Ag2SiS3 (space group P2_1/c), silver vacancy migration, ion charge: 1, path: the easiest by ML-r2SCAN on a learned potential's paths -> diffusion energy barrier 0.17 eV
La6Ir3Au (space group P2_1/m) by ML-r²SCAN -> estimated band gap 0.00 eV
ordered K1.5Rb1.5LiGeO4 (space group P2_1/c) by ML-r2SCAN+U -> effective mass of electrons 0.45 m₀
Sc3Te4 (space group Cmmm) by ML-r2SCAN+rVV10 -> modulus of rigidity (G) 35.0 GPa
interface between In(101) and CaMoO4(001) by ML-r2SCAN+rVV10 (remark: this method failed a lab check) -> work of separation 0.36 J/m2
BiGaS3 (space group P2_1/c) by ML-r²SCAN -> electronic contribution to the dielectric constant from r2SCAN 7.54
La6CN2F3 (space group C2/m), neutral fluorine-site vacancy, fluorine-rich environment by ML-r²SCAN -> E_f 5.55 eV
MgS/Al0.125Ga0.875As0.25P0.75 on GaAs0.3125P0.6875(001) by ML-HSE06 with spin–orbit coupling (remark: this method failed a lab check) -> band offset CBM(Al0.125Ga0.875As0.25P0.75) − CBM(MgS) -0.16 eV